Estimates for ideal, clean interfaces

We ran ML-estimated r2SCAN+rVV10 on RbCaF3(100) on top of SnS2(0001) and found that its ideal work of separation (W_sep) is 0.26 J m-2.

When CuSe2(010) on top of Mo(110) is calculated with ML-estimated r2SCAN+rVV10, the ideal work of separation (W_sep) is 3.41 J m-2.

We ran ML-estimated r2SCAN+rVV10 on NaI(100) on top of Bi2Te3(0001) and found that its ideal work of separation (W_sep) is 0.19 J m-2.

We ran ML-estimated r2SCAN+rVV10 on CuBSe2(101) on top of RbTbSe2(10-14) and found that its ideal work of separation (W_sep) is 0.65 J m-2.

When V(110) deposited on Sr2TiO4(001) (K2NiF4 structure) is calculated with ML-estimated r2SCAN+rVV10 (remark: this method failed a lab check: a work of adhesion's change between two substrates), the separation work is 1.59 J m-2.

We ran ML-estimated r2SCAN+rVV10 on Ti2GaC(10-10) on top of Ni2Si(101) and found that its ideal work of separation (W_sep) is 2.59 J m-2.

When AlAs(111)B on top of CaZn2P2(0001) is calculated with ML-estimated r2SCAN+rVV10, the ideal work of separation (W_sep) is 1.39 J m-2.

When Cccm SrGa2Te4(110) on Pnma Ca3SiO(110) is calculated with ML-estimated r2SCAN+rVV10, the ideal work of separation (W_sep) is 1.54 J m-2.

We ran ML-estimated r2SCAN+rVV10 on Os(0001) deposited on N-terminated Ti3AlN(111) (antiperovskite structure) (remark: this method has passed no lab check, and failed one on pairs that react) and found that its separation work is 4.54 J m-2.

When Ti3SiC2(0001) on top of RbHoSe2(0001) is calculated with ML-estimated r2SCAN+rVV10 (remark: this method failed a lab check: work of separation), the ideal work of separation (W_sep) is 0.45 J m-2.

When TmAu(111) on top of TaN(10-10) (P-62m) is calculated with ML-estimated r2SCAN+rVV10, the ideal work of separation (W_sep) is 3.59 J m-2.

When Mo2N(100) on top of Au2O3(110) is calculated with ML-estimated r2SCAN+rVV10 (remark: this method failed a lab check: work of separation), the ideal work of separation (W_sep) is 4.7 J m-2.

We ran ML-estimated r2SCAN+rVV10 on ThSe(100) on top of Al(111) and found that its ideal work of separation (W_sep) is 1.49 J m-2.

We ran ML-estimated r2SCAN+rVV10 on PdCu3(100) on top of K(100) and found that its ideal work of separation (W_sep) is 1.27 J m-2.

We ran ML-estimated r2SCAN+rVV10 on Fd-3m C(110) on Pnma GeS(001) and found that its ideal work of separation (W_sep) is 1.65 J m-2.

When P63/mmc Hf(10-10) on Pnma Nb2C(201) is calculated with ML-estimated r2SCAN+rVV10, the ideal work of separation (W_sep) is 4.81 J m-2.

When LaMg2(100) on top of MgF2(110) is calculated with ML-estimated r2SCAN+rVV10 (remark: this method failed a lab check: work of separation), the ideal work of separation (W_sep) is 0.87 J m-2.

We ran ML-estimated r2SCAN+rVV10 on Be(0001) on top of orthorhombic SrZrO3(010) (remark: this method failed a lab check: work of separation) and found that its ideal work of separation (W_sep) is 1.26 J m-2.

When MoSi2(110) on top of Bi(01-15) is calculated with ML-estimated r2SCAN+rVV10, the ideal work of separation (W_sep) is 1.33 J m-2.

We ran ML-estimated r2SCAN+rVV10 on Pnma SrCaSi(001) on I4/mmm Tb2O2Te(102) and found that its ideal work of separation (W_sep) is 0.87 J m-2.

We ran ML-estimated r2SCAN+rVV10 on RuO2(101) on top of Mg2PN3(100) (remark: this method failed a lab check: work of separation) and found that its ideal work of separation (W_sep) is 2.47 J m-2.

We ran ML-estimated r2SCAN+rVV10 on I-4 Ni3P(101) on I4/mmm TaNi2(110) and found that its ideal work of separation (W_sep) is 4.18 J m-2.

We ran ML-estimated r2SCAN+rVV10 on ZrS3(001) on top of CdP2(100) and found that its ideal work of separation (W_sep) is 0.39 J m-2.

We ran ML-estimated r2SCAN+rVV10 on TmAu(111) on top of TaO2(100) and found that its ideal work of separation (W_sep) is 1.93 J m-2.